Surrogate-model predictions

Ge, Ru(i)^0, diamond-cubic
functional: surrogate HSE06
migration barrier: 0.68 eV

Si [Fd-3m], Sb hopping via vacancies, diamond-cubic, on Si's site, paired with a vacancy of Si, charge 0
functional: estimated HSE06
migration barrier: 1.29 eV

zircon, ZrSiO4, Ge in interstitial configuration [0]
functional: estimated r2SCAN
activation energy for migration: 0.4 eV

CaF2 [Fm-3m], Au_int carrying total charge +3, fluorite-type
functional: estimated r2SCAN
migration energy: 2.31 eV

Y3Al5O12, Ba interstitial carrying total charge +2, garnet
functional: surrogate HSE06
hopping barrier for long-range diffusion: 1.29 eV

Y2O3 [Ia-3], S migration by the interstitial mechanism, bixbyite, charge +2
functional: ML-r2SCAN
long-range migration barrier: 1.61 eV

zinc-blende GaP, +2 state of O on the P site paired with a P vacancy
functional: ML-r2SCAN
long-range migration barrier: 2.79 eV

ZrO2, W atom at an interstitial site in the +4 charge state, monoclinic
functional: ML-predicted HSE06
migration enthalpy: 2.52 eV